Estimated by a model fitted to DFT

| formula | symmetry | system | functional | result |
|---|---|---|---|---|
| 4H-silicon carbide | - | P(C)–Sn(Si) center | ML-hybrid DFT (HSE06) | binding energy (positive if they attract) (P_C(+1) + Sn_Si(0) → P_C–Sn_Si(+1)) -0.24 eV |
| tetragonal germanium dioxide | - | Ba(Ge)–F(i) center | ML-estimated hybrid DFT (HSE06) | binding energy (positive if they attract) (Ba_Ge(0) + F_i(0) → Ba_Ge–F_i(0)) 1.56 eV |
| wurtzite gallium nitride | - | F(N)–O(i) center | estimated hybrid DFT (HSE06) | binding energy (positive if they attract) (between neutral defects) 4.46 eV |
| bixbyite indium oxide | - | Be(In)–H(i) center | ML-predicted hybrid DFT (HSE06) | binding energy (positive if they attract) (Be_In(0) + H_i(+1) → Be_In–H_i(+1)) 0.65 eV |
| rutile SnO2 | P42/mnm | In on Sn's site next to interstitial Cl | estimated hybrid DFT (HSE06) | binding energy (positive if they attract) (Fermi level at the valence band's top) 0.58 eV |
| monoclinic hafnium oxide | P21/c | Si(Hf)–Li(i) center | ML-predicted hybrid DFT (HSE06) | binding energy (positive if they attract) (Fermi level at the host's own trapped hole's level) 0.3 eV |
| diamond cubic silicon | Fd-3m | Bi(Si)–Cd(Si) center | surrogate hybrid DFT (HSE06) | binding energy (positive if they attract) (Fermi level at the valence band's top) 0.42 eV |
| h-boron nitride | P63/mmc | B(N)–Cu(i) center | surrogate hybrid DFT (HSE06) | binding energy (positive if they attract) (B_N(0) + Cu_i(+2) → B_N–Cu_i(+2)) 1.43 eV |
| 2H-tungsten disulfide | - | B(W)–Ni(i) center | ML-predicted hybrid DFT (HSE06) | binding energy (positive if they attract) (B_W(-2) + Ni_i(0) → B_W–Ni_i(-2)) 1.39 eV |
| rutile TiO2 | P42/mnm | C on Ti's site next to S on O's site | estimated hybrid DFT (HSE06) | binding energy (positive if they attract) (C_Ti(0) + S_O(+2) → C_Ti–S_O(+2)) 1.81 eV |
| quartz (silica) | P3221 | C(Si)–Zn(Si) center | ML-hybrid DFT (HSE06) | binding energy (positive if they attract) (Fermi level at the valence band's top) 0.78 eV |
| diamond (carbon) | - | Ba(C)–N(C) center | surrogate hybrid DFT (HSE06) | binding energy (positive if they attract) (Ba_C(-2) + N_C(+1) → Ba_C–N_C(-1)) 5.23 eV |
| zinc-blende SiGe | - | P(Si)–Zn(Ge) center, compositionally ordered alloy | ML-estimated hybrid DFT (HSE06) | binding energy (positive if they attract) (between neutral defects) 2.13 eV |
| zinc-blende InP | F-43m | Be on In's site next to W on In's site | surrogate hybrid DFT (HSE06) | binding energy (positive if they attract) (Be_In(-1) + W_In(+1) → Be_In–W_In(0)) 0.29 eV |
| monoclinic zirconia | - | Mn(Zr)–Zn(Zr) center | surrogate hybrid DFT (HSE06) | binding energy (positive if they attract) (between neutral defects) 0.71 eV |
| 2H-molybdenum disulfide | - | Ta(Mo)–Na(i) center | ML-estimated hybrid DFT (HSE06) | binding energy (positive if they attract) (Fermi level at the valence band's top) 0.38 eV |